All results below come from a machine-learned surrogate that estimates what the named method would give; none is a calculation or measurement. Some random noise has been added.

The neutral-interstitial binding energy that estimated HSE06 assigns to the NV cluster in Si (Fd-3m) after capturing the C interstitial is about 4.7 eV.
Modelling a pair of adjacent defects in SiGe comprising one As atom in place of a host Si atom and a single N interstitial with estimated HSE06, one finds that the neutral-pair binding energy is 1.5 eV.
For an interstitial Pd atom and a single B interstitial side by side in germanium, the estimated HSE06 pair binding energy (neutral charge states, negative if unbound) is 1.42 eV.
Estimated incremental binding energy (separate cluster and interstitial minus the combined complex, all neutral) for the defect in Si made by adding an interstitial Cl atom to a monovacancy with one Bi substituted in its first shell (estimated HSE06): about 3.2 eV.
Within the estimated HSE06 approximation, the association energy (energy released on pairing, with all species neutral) for the nearest-neighbour pair of a single Fe interstitial and a single W interstitial in Si (Fd-3m) takes the value 1.37 eV.
The entry for a complex of a substitutional In atom and the Y-on-Si substitution at nearest-neighbour separation in silicon records the estimated HSE06 pair binding strength (energy by which the neutral pair lies below its separate neutral constituents) as 1.0 eV.
